# Output of a DFT surrogate for possibly hypothetical materials

ML-r2SCAN predicts that Y3V5P9Pd10 (space group Fm-3m) has an interband ε2 (0.5 eV) of 43.9.
ML-r2SCAN predicts that Co3Si4 (space group C2/m) has an interband ε2 (0.5 eV) of 40.4.
ML-r2SCAN gives Sr3Hf4Zn35Co9 (space group C2/m) an interband ε2 (0.5 eV) of 95.
ML-r2SCAN gives Zr2Ni2Pd2InAl (space group P-4m2) an interband ε2 (0.5 eV) of 62.
ML-r2SCAN gives Co3ZnAl4 (space group P4/mmm) an interband ε2 (0.5 eV) of 41.3.
ML-r2SCAN predicts that SrRh4Sn6 (space group I-42m) has an interband ε2 (0.5 eV) of 23.4.
ML-r2SCAN predicts that Nb6V3Zn2Bi4Pd43 (space group I4/mmm) has an interband ε2 (0.5 eV) of 63.
ML-r2SCAN predicts that Mg3Cu2Ni10Pt15 (space group Cmc2_1) has an interband ε2 (0.5 eV) of 118.
ML-r2SCAN gives TaCoRu2 (space group P4/mmm) an interband ε2 (0.5 eV) of 84.
ML-r2SCAN predicts that SrNiCuSi2 (space group I-4m2) has an interband ε2 (0.5 eV) of 38.8.
ML-r2SCAN gives InSnBi (space group I4_1md) an interband ε2 (0.5 eV) of 50.
ML-r2SCAN predicts that Sm5Fe2AsIr9Rh4 (space group R3m) has an interband ε2 (0.5 eV) of 86.
ML-r2SCAN predicts that F5Si2Sb2 (space group Cmce) has an interband ε2 (0.5 eV) of 1.41.
ML-r2SCAN predicts that LaLiGa (space group C2/m) has an interband ε2 (0.5 eV) of 46.
ML-r2SCAN gives NbV5W6 (space group Immm) an interband ε2 (0.5 eV) of 48.
ML-r2SCAN predicts that Hf2V3Ni (space group R-3m) has an interband ε2 (0.5 eV) of 86.
ML-r2SCAN+rVV10 gives Y3PuSe2 (space group Immm) an interband ε2 (0.5 eV) of 40.0.
ML-r2SCAN gives Ni9In4 (space group P-43m) an interband ε2 (0.5 eV) of 102.
ML-r2SCAN gives Hg2LaGaF (space group P4/mmm) an interband ε2 (0.5 eV) of 27.0.
ML-r2SCAN predicts that ScCoH3 (space group P2/m) has an interband ε2 (0.5 eV) of 22.1.
ML-r2SCAN gives ZrGa3Pt (space group Pm-3m) an interband ε2 (0.5 eV) of 59.
ML-r2SCAN gives umangite (Cu3Se2) an interband ε2 (0.5 eV) of 34.9.
ML-r2SCAN gives Mg2PtPd (space group P-3m1) an interband ε2 (0.5 eV) of 60.
ML-r2SCAN predicts that Co2TaGa (space group P6_3/mmc) has an interband ε2 (0.5 eV) of 25.7.